These calculated values have been blurred a little, so none is exact.

Note on Mg on Hf's site next to W on Hf's site in monoclinic HfO2 (P21/c) (remark: the host may rearrange around Mg_Hf–W_Hf(+2)): binding energy (positive if they attract) (Mg_Hf(0) + W_Hf(+2) → Mg_Hf–W_Hf(+2)) with approximate HSE is about 0.03 eV.
If you need the hole barrier from the first layer into the second for Cd0.5625Mg0.4375S0.5Se0.5/InP on InP(110), approximate HSE06+SOC gives -1.1 eV.
We consider the Ge/Si(001) heterojunction with Se on an interfacial Ge or Si site (1.69×10¹⁴ per cm²), for which the approximate r²SCAN partition energy (inside Ge less inside Si) is about 0.2 eV.
The value we adopt for the approximate r²SCAN vacancy formation energy of Ga migration by the vacancy mechanism in Ag (Fm-3m, fcc, on Ag's site, paired with a vacancy of Ag) is about 0.70 eV.
Method: approximate HSE; property: migration barrier (in all three dimensions); structure: S migration by the interstitial mechanism in BN (F-43m, zinc-blende, charge +2, unpaired electrons: 2) (remark: If the spin changes on the way, to 0 unpaired electrons, the barrier in r2SCAN could be as low as 4.10 eV; If the spin changes on the way, to 0 unpaired electrons, the barrier in HSE06 could be as low as 4.08 eV); value: 4.80 eV.
